Output of a DFT surrogate (not first-principles results).

According to ML-r²SCAN+U, with HSE06's ε∞, W₂V₄O₉ (P3̄c1, no. 165) has a static dielectric constant of 17.2.
According to ML-r2SCAN meta-GGA, Y9Al6Ge7 (P-6m2) has a predicted band gap of 0.00 eV.
At the ML model of a dielectric-dependent hybrid + spin-orbit coupling level, an AgTa₀.₅Nb₀.₅O₃/KNbO₃ heterostructure, (001) orientation, at the in-plane lattice constant of SrTiO₃ (remark: this method failed a lab check) shows a hole barrier from the first layer into the second of 0.75 eV.
At the ML-r²SCAN+rVV10 level, C8H20Cu3N2O14V4 (P-1) shows an electron effective mass of 21.7 m_e.
At the ML-r2SCAN meta-GGA level, Sn in Pd at 500 K shows a free energy of segregation to grain boundaries of -0.26 eV.
At the ML-r2SCAN meta-GGA level, Ba₄In₅ (P6₃/mmc, no. 194) shows a mean linear thermal expansion at 300 K of 19.2 ppm/K.
According to ML-r2SCAN meta-GGA, LuTa₇Cu₃P₃O₂₈ (C222₁, no. 20) has a predicted band gap of 1.18 eV.
At the ML-r²SCAN with HSE06 band edges level, a nitrogen atom occupying an oxygen lattice site (NO) in AlSiO₃ (P3̄1m, no. 162) (remark: further charges may be stable) shows a transition level above valence band (0/-1) of 2.34 eV.
At the ML-r2SCAN meta-GGA level, Hf₃Ta₄InGa₂C₅ (P2₁/m, no. 11) shows a shear modulus of 116 GPa.
At the ML-HSE06 + spin-orbit coupling level, a GaAs/In₀.₅₆₂₅Al₀.₄₃₇₅P heterostructure, (001) orientation, at the in-plane lattice constant of InP₀.₇₅Sb₀.₂₅ (remark: this method failed a lab check) shows an electron barrier from the first layer into the second of 0.55 eV.
At the ML-PBEsol + spin-orbit coupling level, CaAuAl₃ (I4mm, no. 107) shows a resistivity at 300 K of 11.4 μΩ cm.
According to ML-r²SCAN+rVV10, RhZn₂Sn₂ (P2₁/c, no. 14) has a formation energy of -0.23 eV/atom.
According to ML-r2SCAN meta-GGA, Sc₂CoGe₆ (Amm2, no. 38) has a bulk modulus of 98 GPa.
According to an ML model of the study of adsorption in HSE06+D4 (starting from r²SCAN's structures), a (111) slab of lanthanum(III) molybdate (Pbcn, no. 60) has an adsorption energy of H by HSE06+D4 of 0.64 eV.
According to ML-r2SCAN meta-GGA, a (010) slab of SmCoC₂ (Cc, no. 9) has a work function of 3.12 eV.
According to ML-r2SCAN meta-GGA, a dilute Ca solute in W (Im-3m) has a heat of solution from its element of 3.91 eV.
According to ML-r2SCAN meta-GGA, Li8Ta2O9 (P-1) has a mean lattice thermal conductivity with one isotope of each element at 300 K by the Boltzmann equation in r2SCAN of 3.22 W/(m K).
According to ML-r²SCAN+rVV10, Al₆SbAsSe₃S₃ (I4₁22, no. 98) has a shear modulus of 26.6 GPa.
At the ML-r²SCAN+U level, HfW₄O₁₂ (P1̄, no. 2) (remark: without LO-TO splitting) shows a highest zone-center phonon of 905 cm-1.
According to ML-r²SCAN with HSE06 band edges, Cl on O's site in MgCO3 (R-3c) (remark: further charges may be stable) has a transition level above valence band (+1/0) of 4.71 eV.
At the ML-r²SCAN+rVV10 with HSE06 band edges level, the fcc Cu(111)/orthorhombic AlInN₂(110) [wurtzite (10-10)] interface (remark: this method failed a lab check) shows an electron barrier of 0.67 eV.
According to ML-r2SCAN meta-GGA, a (001) slab of ordered BaGe₂.₅Si₁.₅O₉ (P2₁, no. 4) has an ionization potential of 6.39 eV.
At the ML-r²SCAN+rVV10 with HSE06 band edges level, cubic CdF₂(111) covered by half-Heusler YPtSb(110) shows a valence offset (film less substrate) of 5.21 eV.
According to ML-r²SCAN+rVV10, CaIn₅S₈ (F4̄3m, no. 216) has a plasma frequency of 2.47 eV.
According to ML-r²SCAN+rVV10 with HSE06 band edges, Ni(001) deposited on Y₂SiO₅(001) (X2 oxyorthosilicate type) has an electron barrier of 3.26 eV.
According to ML-r2SCAN meta-GGA, Sr18NiTi6Si2O36 (Fmmm) (remark: without LO-TO splitting) has a highest zone-center phonon of 879 cm-1.
At the ML-r²SCAN+rVV10 level, a dilute Sr impurity in carbon (P6₃/mmc, no. 194) shows a heat of solution from its element of 7.49 eV.
At the ML-r²SCAN+rVV10 level, monolayer WS2 on Mg(0001) shows a unrelaxed work of separation of 0.46 J/m².
At the ML-r²SCAN with HSE06 band edges level, the AlN(0001)–Ag interface (remark: this method failed a lab check) shows an electron barrier of 2.10 eV.
At the ML-r²SCAN+rVV10 with HSE06 band edges level, 1L SnS contacted by Fe(110) (remark: this method failed a lab check) shows an electron barrier of 0.95 eV.
At the ML-r²SCAN+rVV10 level, the Co–In antisite pair in In₃CoAs₄ (P4̄3m, no. 215) (charge: 0) shows an energy to exchange two nearby atoms of 1.07 eV.
At the ML-HSE06 + spin-orbit coupling level, In0.3125Ga0.6875N/GaN on Al0.1875Ga0.8125N(0001) (remark: this method failed a lab check) shows a hole barrier from the first layer into the second of 0.39 eV.